# ML estimates for real and hypothetical materials (not first-principles results)

compound	symmetry	case	method	remark	result
a-SiO2/a-HfO2 heterostructure with a ternary oxide interlayer of 75 cation% Pm and 25 cation% Nb	-	-	ML-DFT-r2SCAN	a learned potential made the glass; this method failed a lab check; the HfO2 is largely crystalline	threshold voltage shift -0.404 V
Mo-doped Co at 600 K	-	-	ML-DFT-r2SCAN	-	grain boundary segregation free energy -0.28 eV
YNiSn	P-62m	(10-10) surface	ML-DFT-r2SCAN	-	E_vac − EF 3.41 eV
cubic lead titanate (100) grown on trigonal hafnium disulfide (0001)	-	-	ML-r2SCAN+rVV10 with HSE06 band edges	-	valence band offset ΔEv (positive if lower in the substrate) 0.89 eV
Fe8Co4Th	I4/mmm	(101) face	ML-DFT-r2SCAN	-	surface energy 2.17 J/m2
a-Ga–Ge–As–Te–Se (5 at.% Ga, 8 at.% Ge, 11 at.% As, 42 at.% Te and 34 at.% Se)	-	-	ML-r2SCAN+D3	a learned potential made the glass	E_form -0.03 eV/atom
Zr2CsAs3	R-3m	(0001) face	ML-RPBE	-	C adsorption energy (RPBE) 4.15 eV
Sn6In3LaCa2	P-42m	-	ML-DFT-r2SCAN	-	G 17.1 GPa
ZrNi3/zinc telluride (001) interface	-	-	ML-r2SCAN with HSE06 band edges	this method failed a lab check	n-type barrier height 1.15 eV
a-Ge0.6Sr0.4O1.6 on top of germanium	-	-	ML-r2SCAN with hybrid band edges	a learned potential made the glass; this method failed a lab check	conduction band offset ΔEc (positive if lower in the semiconductor) 1.68 eV
TaGa16Bi7S32	I4	-	ML-DFT-r2SCAN	-	G 19.8 GPa
chromium monosilicide/zinc oxide (0001) interface	-	-	ML-r2SCAN with HSE06 band edges	this method failed a lab check	n-type barrier height -0.42 eV